Surrogate-model predictions

monoclinic HfO2, Ti on Hf's site next to interstitial Cu | ML-HSE06 | binding energy in the neutral charge state 2.06 eV